A machine-learned model estimated all of the following values to approximate the stated functional; they are not calculations or measurements. Some random noise has been added.

The relaxed separation work (lower of the values for leaving the impurity on the film or on the substrate) for Ce(111) on TiSi2(111) (C54 structure) with 2.2 atoms of zirconium per square nanometre between them (remark: this method has passed no lab check, and failed one on pairs that react), according to ML-predicted r²SCAN+rVV10, is 2.6 J m-2.
Note that the ML-predicted r²SCAN interface segregation energy (lowest-energy interface site minus semiconductor bulk site) for an interface between amorphous Sc0.9Hf0.1O1.55 and Si(100) containing substitutional sulfur on the Si site (remark: an idealized interface; a learned potential made the glass) is about -1.2 eV.
Checked the ML-predicted r²SCAN+rVV10 relaxed film-substrate work of separation for the Ru(0001)/TaB(111) (CrB structure) boundary decorated with 3.3 atoms/nm² of fluorine (remark: this method has passed no lab check, and failed one on pairs that react) and got about 2.48 J m-2.
Q: What is the ML-predicted HSE E_bind for neutral defects (positive if bound) for the cadmium-niobium pair (Cd_Si–Nb_i) in quartz (SiO2) (#154)? A: 9.75 eV.
